Estimates, from a fitted model

# ML-estimated E_g [eV]; ML-estimated bulk modulus [GPa]; ML-estimated indentation hardness [GPa]; ML-estimated formation enthalpy [eV per atom]; ML-estimated Debye temperature θ_D [K]
ZrSe1.9S0.1 is 1.11, 36.4, 1.82, -1.52, 221
Rb2Na0.3Cs0.7BiCl6 is 3.20, 16.8, 0.68, -1.76, 160
Gd3GaS6 is 2.77, 75, 3.83, -1.99, 279
Fe2BP2.9As0.1O12 is 3.44, 69, 9.5, -2.28, 531
LiZn2Ga0.92Bi0.08O4 is 3.64, 113, 5.4, -2.03, 447
Tm2CBr0.04Cl1.96 is 0.97, 42.9, 3.93, -1.80, 241
Ag0.21Cu1.79Se4SnZn is 1.00, 60, 2.34, -0.48, 242
orthorhombic LiBaP0.1As0.9 (Pnma) is 1.32, 37.1, 2.86, -1.10, 262